ML-r2SCAN+rVV10 predicts that triclinic Mg2V2O7(001)/orthorhombic CsPbBr3(010) (remark: this method failed a lab check) has an interfacial work of separation of 0.5 J/m^2.
ML-r2SCAN+rVV10 predicts that R-3m Sb(0001) on P-1 HfZrO4(001) [baddeleyite (001)] (remark: this method failed a lab check) has an interfacial work of separation of 0.4 J/m^2.
ML-r2SCAN+rVV10 predicts that tetragonal Sn(101)/rhombohedral RbYS2(10-14) (remark: this method failed a lab check) has an interfacial work of separation of 0.5 J/m^2.
ML-r2SCAN+rVV10 predicts that Fd-3m C(110) on P-6m2 WC(10-11), fit 3 (remark: this method failed a lab check) has an interfacial work of separation of 5.0 J/m^2.
ML-r2SCAN+rVV10 gives face-centered cubic Al(110)/cubic KBr(100) (remark: this method failed a lab check) an interfacial work of separation of 0.3 J/m^2.
ML-r2SCAN+rVV10 gives trigonal MgI2(0001)/cubic PbSe(100) (remark: this method failed a lab check) an interfacial work of separation of 0.3 J/m^2.
ML-r2SCAN+rVV10 gives cubic CaS(100)/tetragonal Co2B(101) (remark: this method failed a lab check) an interfacial work of separation of 1.4 J/m^2.
ML-r2SCAN+rVV10 gives A15 Nb3Au(110)/orthorhombic Si2N2O(010) (remark: this method failed a lab check) an interfacial work of separation of 3.3 J/m^2.
ML-r2SCAN+rVV10 gives orthorhombic CuTe(001)/hexagonal CrSb(0001) (remark: this method failed a lab check) an interfacial work of separation of 1.4 J/m^2.
ML-r2SCAN+rVV10 gives P-3m1 MgCl2(0001) on F-43m GaAs(110), fit 2 (remark: this method failed a lab check) an interfacial work of separation of 0.2 J/m^2.
ML-r2SCAN+rVV10 gives 4H SiC(0001)B/CaZn2N2(0001) (P-3m1), lattice match 2 (remark: this method failed a lab check) an interfacial work of separation of 2.9 J/m^2.
ML-r2SCAN+rVV10 predicts that cubic In2O3(100)/tetragonal MnF2(100) (remark: this method failed a lab check) has an interfacial work of separation of 1.3 J/m^2.
ML-r2SCAN+rVV10 predicts that hexagonal GaN(10-10)/t-HfO2(101) (remark: this method failed a lab check) has an interfacial work of separation of 1.5 J/m^2.
ML-r2SCAN+rVV10 gives monoclinic TiS3(001)/thortveitite-type In2Si2O7(010) (remark: this method failed a lab check) an interfacial work of separation of 0.5 J/m^2.
ML-r2SCAN+rVV10 gives face-centered cubic Al(100)/orthorhombic Bi2SiO5(110) (remark: this method failed a lab check) an interfacial work of separation of 1.6 J/m^2.
ML-r2SCAN+rVV10 predicts that tetragonal BaSe3(001)/rhombohedral CaSnF6(01-12) (remark: this method failed a lab check) has an interfacial work of separation of 0.4 J/m^2.
ML-r2SCAN+rVV10 gives orthorhombic CaSO4(001)/hexagonal Ru(0001) (remark: this method failed a lab check) an interfacial work of separation of 0.8 J/m^2.
ML-r2SCAN+rVV10 predicts that hexagonal MgTe(10-10)/tetragonal AlInAs2(100) [zincblende (110)] (remark: this method failed a lab check) has an interfacial work of separation of 0.5 J/m^2.
ML-r2SCAN+rVV10 gives cubic SrCl2(111)/cubic perovskite KTaO3(110) (remark: this method failed a lab check) an interfacial work of separation of 0.8 J/m^2.
ML-r2SCAN+rVV10 gives B1 LaBi(100)/β-Co(110) (remark: this method failed a lab check) an interfacial work of separation of 2.1 J/m^2.
ML-r2SCAN+rVV10 gives 3C-Ag(100)/scheelite ZrGeO4(001), lattice match 2 (remark: this method failed a lab check) an interfacial work of separation of 0.6 J/m^2.
ML-r2SCAN+rVV10 gives fcc Cu(110)/orthorhombic CsPbBr3(010) (remark: this method failed a lab check) an interfacial work of separation of 0.9 J/m^2.
ML-r2SCAN+rVV10 predicts that t-ZrO2(001)/stannite-type Cu2CdSnTe4(103) (remark: this method failed a lab check) has an interfacial work of separation of 0.5 J/m^2.
ML-r2SCAN+rVV10 gives cubic HfN(100)/orthorhombic ZnAs(001) (remark: this method failed a lab check) an interfacial work of separation of 1.4 J/m^2.
ML-r2SCAN+rVV10 predicts that fluorite-type PtIn2(111)/monoclinic Nb2O5(100) (remark: this method failed a lab check) has an interfacial work of separation of 0.6 J/m^2.
ML-r2SCAN+rVV10 gives orthorhombic RuB2(001)/M-LiTa3O8(110) (remark: this method failed a lab check) an interfacial work of separation of 1.4 J/m^2.
ML-r2SCAN+rVV10 predicts that P-62m Pt2Ge(11-21) on R-3m Th3N4(0001) (remark: this method failed a lab check) has an interfacial work of separation of 1.8 J/m^2.
ML-r2SCAN+rVV10 gives sulvanite-type Cu3VSe4(100)/tetragonal GeO2(100) (remark: this method failed a lab check) an interfacial work of separation of 0.5 J/m^2.
ML-r2SCAN+rVV10 predicts that Imma BaAg2(112) on R-3m RbLaO2(10-14), fit 2 (remark: this method failed a lab check) has an interfacial work of separation of 0.6 J/m^2.
ML-r2SCAN+rVV10 gives rhombohedral Bi(01-12)/tetragonal AgLaOS(102) (remark: this method failed a lab check) an interfacial work of separation of 0.6 J/m^2.
ML-r2SCAN+rVV10 predicts that Pna21 MgGeN2(100) on P-6m2 InSe(0001), fit 2 (remark: this method failed a lab check) has an interfacial work of separation of 0.3 J/m^2.
ML-r2SCAN+rVV10 predicts that zircon TbVO4(110)/hexagonal PbI2(0001) [4H polytype] (remark: this method failed a lab check) has an interfacial work of separation of 0.3 J/m^2.